Estimated by a model fitted to DFT

Within ML-predicted hybrid DFT (HSE06), Hf on Mo's site next to interstitial Mo in 2H-MoS2 (P63/mmc) is found to have a pairing energy (Hf(Mo)²⁻ + Mo(i)²⁺ → (Hf(Mo)–Mo(i))⁰, positive means attraction) of 2.17 eV.

The Ba(Ga)–Sb(Ga) complex in monoclinic Ga2O3 was studied in ML-predicted hybrid DFT (HSE06) (remark: shallow levels aren't counted), where its (+/-) CTL above the VBM equals 3.73 eV.

Within ML-hybrid DFT (HSE06), the Mg(B)–Sb(B) complex in h-BN (P6_3/mmc, no. 194) (remark: shallow levels aren't counted) is found to have a (+/0) CTL above the VBM of 3.15 eV.

Within ML-predicted hybrid DFT (HSE06), the Cl(i)–Mg(i) complex in MgO (Fm-3m, no. 225) is found to have a pairing energy (Fermi level at the valence band maximum, positive means attraction) of -0.49 eV.

Arsenic hopping between interstitial positions in wurtzite AlN (q=+3) was studied in surrogate hybrid DFT (HSE06), where its migration barrier equals 1.67 eV.

Au migration by the vacancy mechanism in Ge (Fd-3m) (diamond-cubic, on Ge's site, paired with a vacancy of Ge, charge -1) was studied in estimated hybrid DFT (HSE06), where its migration barrier equals 1.12 eV.

Within ML-estimated DFT (r2SCAN), As migration by the interstitial mechanism in SnO2 (P42/mnm) (rutile, charge -1) is found to have a migration barrier of 0.93 eV.

Bi migration by the interstitial mechanism in ZrO2 (P42/nmc) (tetragonal, charge +1) was studied in ML-hybrid DFT (HSE06), where its migration barrier equals 1.28 eV.

Within ML-estimated hybrid DFT (HSE06), Nb on Hf's site next to interstitial Co in HfO2 (Pca21) (remark: shallow levels aren't counted) is found to have a (-/2-) CTL above the VBM of 5.06 eV.

Within ML-predicted DFT (r2SCAN), tungsten hopping between interstitial positions in ordered zinc-blende In0.5Ga0.5As (q=+3) is found to have a migration barrier of 1.27 eV.

Gallium hopping between interstitial positions in tetragonal SrTiO3 (q=+1) was studied in estimated DFT (r2SCAN), where its migration barrier equals 1.11 eV.

Within ML-estimated hybrid DFT (HSE06), the V(O)–Fe(i) complex in argutite (GeO2) is found to have a pairing energy (V(O)⁰ + Fe(i)⁰ → (V(O)–Fe(i))⁰, positive means attraction) of 1.48 eV.

Within estimated hybrid DFT (HSE06), zirconium hopping between interstitial positions in diamond-cubic Si (q=+1) is found to have a migration barrier of 2.43 eV.

N on O's site next to Zn on Zr's site in HfZrO4 (Pc) (an ordered alloy) was studied in ML-estimated hybrid DFT (HSE06), where its pairing energy (N(O)³⁺ + Zn(Zr)²⁻ → (N(O)–Zn(Zr))⁺, positive means attraction) equals 2.46 eV.

The Ag(Cu)–Mg(Cu) complex in cuprite (Cu2O) was studied in ML-hybrid DFT (HSE06), where its pairing energy (Ag(Cu)⁰ + Mg(Cu)⁺ → (Ag(Cu)–Mg(Cu))⁺, positive means attraction) equals 0.26 eV.

Within ML-estimated hybrid DFT (HSE06), the Au(Si)–Ni(i) complex in 4H-SiC (P6_3mc, no. 186) (remark: shallow levels aren't counted) is found to have a (2-/3-) CTL above the VBM of 3.06 eV.

Within ML-predicted hybrid DFT (HSE06), the C(N)–K(i) complex in wurtzite GaN (P6_3mc, no. 186) is found to have a pairing energy (Fermi level at the conduction band minimum, positive means attraction) of 0.67 eV.

The As(La)–Zr(La) complex in A-type La2O3 was studied in ML-estimated hybrid DFT (HSE06) (remark: shallow levels aren't counted), where its (+/-) CTL above the VBM equals 3.69 eV.

Within ML-estimated hybrid DFT (HSE06), the Cu(Si)–Sn(Si) complex in α-quartz SiO2 (P3_221, no. 154) is found to have a pairing energy (Cu(Si)⁻ + Sn(Si)⁰ → (Cu(Si)–Sn(Si))⁻, positive means attraction) of 0.54 eV.

Within ML-estimated DFT (r2SCAN), gold hopping between interstitial positions in rhombohedral LiTaO3 (q=+1) is found to have a migration barrier of 1.31 eV.

Within surrogate hybrid DFT (HSE06), As on Si's site next to interstitial vanadium (V, which isn't a vacancy) in beta-Si3N4 (P63/m) (remark: shallow levels aren't counted) is found to have a (3+/2+) CTL below the CBM of 4.39 eV.

Within ML-hybrid DFT (HSE06), the Li(Al)–Fe(i) complex in α-Al2O3 (R-3c, no. 167) (remark: shallow levels aren't counted) is found to have a (3+/2+) CTL above the VBM of 0.25 eV.

Mg on Be's site next to Sb on Be's site in wurtzite BeO (P63mc) was studied in estimated hybrid DFT (HSE06), where its pairing energy (Mg(Be)²⁻ + Sb(Be)³⁻ → (Mg(Be)–Sb(Be))⁵⁻, positive means attraction) equals -0.46 eV.

Within ML-estimated hybrid DFT (HSE06), the Ca(In)–Li(Zn) complex in InGaZnO4 (P2/m, no. 10) (an ordered alloy) is found to have a pairing energy (Ca(In)⁰ + Li(Zn)⁰ → (Ca(In)–Li(Zn))⁰, positive means attraction) of 0.33 eV.

Within ML-hybrid DFT (HSE06), the Al(W)–V(S) complex in 2H-WS2 (P6_3/mmc, no. 194) is found to have a pairing energy (Al(W)³⁻ + V(S)⁰ → (Al(W)–V(S))³⁻, positive means attraction) of 0.31 eV.

Within ML-estimated hybrid DFT (HSE06), the As(In)–Hf(In) complex in zinc-blende InP (F-43m, no. 216) is found to have a pairing energy (Fermi level at the conduction band minimum, positive means attraction) of 0.23 eV.

Within ML-DFT (r2SCAN), vacancy-mediated arsenic diffusion on the carbon sublattice in rock-salt TiC is found to have a migration barrier of 4.48 eV.

As on O's site next to Cu on Ce's site in ceria (CeO2) was studied in ML-hybrid DFT (HSE06) (remark: shallow levels aren't counted), where its (0/2-) CTL above the VBM equals 2.38 eV.

The N(As)–N(As) complex in zinc-blende AlAs was studied in ML-predicted hybrid DFT (HSE06), where its pairing energy (neutral pair from neutral constituents, positive means attraction) equals -0.22 eV.

The Cu(Zn)–O(Zn) complex in B4 ZnO was studied in ML-predicted hybrid DFT (HSE06), where its pairing energy (Cu(Zn)⁰ + O(Zn)⁻ → (Cu(Zn)–O(Zn))⁻, positive means attraction) equals 0.68 eV.

Within ML-DFT (r2SCAN), carbon hopping between interstitial positions in zinc-blende GaAs (q=-1) is found to have a migration barrier of 0.83 eV.

The Cr(i)–H(i) complex in α-SnO (P4/nmm, no. 129) was studied in surrogate hybrid DFT (HSE06) (remark: shallow levels aren't counted), where its (3+/+) CTL above the VBM equals 0.2 eV.